Rough figures, taken from calculations and perturbed at random

We ran approximate HSE06 on an empty Al lattice site adjacent to Zn occupying one Al site in α-Al2O3 (remark: Zn_Al–v_Al(+1) can rearrange into a lower defect; Zn_Al–v_Al can rearrange into a lower defect; the host may rearrange around v_Al(+1); v_Al can rearrange into a lower defect) and found that its complex binding energy for total charge +1 is 0.44 eV. We ran approximate HSE06 on a complex of one Ta atom in place of a host Zr atom and the O vacancy at nearest-neighbour separation in m-ZrO2 and found that its binding energy with the Fermi level at the conduction band's bottom is 0.62 eV. When O vacancy in orthorhombic Si2N2O is calculated with approximate HSE06, the -1/-2 level, VBM-referenced is 6.73 eV. When Na on Mg's site next to Na on Mg's site in rock-salt MgO is calculated with approximate HSE06, the binding energy (positive if they attract) (Na_Mg(0) + Na_Mg(0) → Na_Mg–Na_Mg(0)) is 1.3 eV. When the La_Ca-Na_Ca complex in CaF2 (Fm-3m) is calculated with approximate HSE06, the binding energy of the -1 complex is 0.1 eV. When C on Ga's site next to C on Ga's site in wurtzite GaN (P63mc) is calculated with approximate HSE06, the binding energy of the complex formed via C_Ga(+1) + C_Ga(+1) + e⁻ → C_Ga–C_Ga(+1) is 1.35 eV. When C replacing a Si atom next to a Cr interstitial in silicon is calculated with approximate HSE06, the E(+1/0) − E_VBM is 0.07 eV. When a C_O substitution next to Mg on the Si site in α-quartz SiO2 is calculated with approximate HSE06 (remark: C_O–Mg_Si(+1) may not be converged), the pair binding energy (C_O(+2) + Mg_Si(-1) → C_O–Mg_Si(+1)) is 7.76 eV. We ran approximate r2SCAN on vacancy-mediated C_O (V_O partner) in the -2 charge state in wurtzite BeO (remark: At the highest saddle the closed shell isn't the lowest electronic state) and found that its migration enthalpy (within the (0 0 1) plane) is 5.66 eV. When the nearest-neighbour configuration of a vacant O site and a vacancy on the O sublattice in hexagonal GeO2 is calculated with approximate HSE06, the binding energy (positive if they attract) (between neutral defects) is 0.51 eV. We ran approximate HSE06 on aluminum replacing a silicon atom next to germanium at a silicon site in β-Si3N4 and found that its binding energy with the Fermi level at mid-gap is -0.08 eV. When the P_Si-Y_Hf complex in hafnon, HfSiO4 is calculated with approximate HSE06 (remark: some electrons of P_Si–Y_Hf(-4) may be the host's own; P_Si–Y_Hf(-4) may not be converged; some electrons of P_Si(-5) may be the host's own; P_Si(-5) may not be converged), the Fermi-level-dependent binding energy at the conduction band's bottom is -1.15 eV. We ran approximate HSE06 on the first-neighbour pair formed by Zn at a site normally held by Sn and the Nb_Sn substitutional defect in rutile SnO2 and found that its ε(+1/0) referenced to the valence band edge is 0.66 eV. We ran approximate HSE06 on a complex of the Al monovacancy and the C_N substitutional defect at nearest-neighbour separation in wurtzite AlN (remark: C_N–v_Al(+4) can rearrange into a lower defect; C_N–v_Al(+4) may not be converged; C_N–v_Al(+3) can rearrange into a lower defect; C_N–v_Al(+3) may not be converged; C_N–v_Al can rearrange into a lower defect) and found that its transition level above valence band (+4/+3) is 0.31 eV. We ran approximate HSE06 on the 1NN complex of Si occupying one Al site with the Be_Al substitutional defect in zinc-blende AlAs and found that its complex binding energy, Be_Al(-1) + Si_Al(+1) → Be_Al–Si_Al(0) is 0.04 eV. When vacancy-assisted Al on Sc sites (with V_Sc) in the -3 charge state in Sc2O3 (bixbyite) is calculated with approximate r2SCAN, the rate-limiting migration barrier (in all three dimensions) is 1.92 eV. When the N_O-Na_Zn pair in wurtzite ZnO is calculated with approximate HSE06 (remark: a level of Na_Zn may be missing), the binding energy when E_F lies at the conduction band's bottom is -0.86 eV. We ran approximate r2SCAN on interstitial In diffusion in ZnSe (F-43m) (zinc-blende, charge +3) and found that its diffusion barrier (in all three dimensions) is 1.72 eV. We ran approximate HSE06 on substitutional aluminum on the hafnium sublattice next to a N_O substitution in ferroelectric orthorhombic HfO2 (remark: Al_Hf–N_O(+4) has rearranged away from the named sites; the host may rearrange around N_O(+5); N_O(+5) may not be converged) and found that its binding energy (positive if they attract) (Al_Hf(-1) + N_O(+5) → Al_Hf–N_O(+4)) is 3.42 eV. When Al substituting for Zn next to N replacing a Te atom in ZnTe (F-43m) is calculated with approximate HSE06, the binding energy (positive if they attract) (Fermi level at the valence band's top) is 1.05 eV. We ran approximate HSE06 on Sb on Si's site next to Sb on Si's site in zinc-blende SiGe (an ordered alloy) and found that its binding energy in the neutral charge state is -0.03 eV. When the Si_Hf substitutional defect directly beside a single La atom replacing Zr in HfZrO4 (Pc) (an ordered alloy) is calculated with approximate HSE06, the binding energy of the -1 complex is 1.27 eV. When an interstitial N atom immediately neighbouring one S atom in place of a host C atom in 4H-SiC is calculated with approximate HSE06 (remark: N_i can rearrange into a lower defect), the binding energy (positive if they attract) (S_C(0) + N_i(-1) → S_C–N_i(-1)) is 0.95 eV. We ran approximate HSE06 on the Ca_Ga-Li_Ga complex in beta-Ga2O3 (remark: the host may rearrange around Ca_Ga–Li_Ga(+1)) and found that its binding energy of the pair in charge state +1 is 1.43 eV. We ran approximate HSE06 on Mg on Al's site next to a vacancy of La in rhombohedral LaAlO3 (remark: the host may rearrange around Mg_Al–v_La(+1); a lower state of Mg_Al–v_La(+1) may be missing) and found that its binding energy (positive if they attract) (Mg_Al(0) + v_La(+1) → Mg_Al–v_La(+1)) is 1.29 eV. We ran approximate HSE06 on Zn on In's site next to interstitial H in zinc-blende InP and found that its binding energy (positive if they attract) (Fermi level at mid-gap) is 1.01 eV. We ran approximate r2SCAN on interstitial Ti atoms in the +4 charge state in YF3 (orthorhombic) and found that its migration barrier (along [0 1 0]) is 1.78 eV. We ran approximate HSE06 on one O atom in place of a host As atom adjacent to Cu substituting for Ga in ZB GaAs and found that its ε(0/-1) − E_V is 0.26 eV. We ran approximate HSE06 on the Be_B substitutional defect with Mg occupying one B site as its nearest neighbour in BN (F-43m) and found that its binding energy with pair and constituents neutral is 1.33 eV. We ran approximate HSE06 on the O vacancy and the F_O substitutional defect side by side in zircon, ZrSiO4 and found that its binding energy for E_F pinned at the valence band's top is 0.46 eV. When Mn(i) [+1] in Cu2O (Pn-3m) (cuprite, unpaired electrons: 4) is calculated with approximate r2SCAN (remark: In r2SCAN a form with the displaced host atom further from the guest, or the host further rearranged, lies up to 0.3 eV below the lowest compact form), the diffusion barrier (in all three dimensions) is 0.79 eV. When Si migration by the vacancy mechanism in In2O3 (Ia-3) (bixbyite, on In's site, paired with a vacancy of In, charge -2) is calculated with approximate r2SCAN, the long-range migration barrier (in all three dimensions) is 2.25 eV.